Crystal & Space group & Method & Rms Fermi velocity [×10⁵ m/s] \\
\hline
Nb8 Rh10 Sn1 W2 & P4/mmm & ML-DFT (r2SCAN) & 5.24 \\
Au1 In4 Sr1 & I4/mcm & ML-DFT (r2SCAN) & 7.82 \\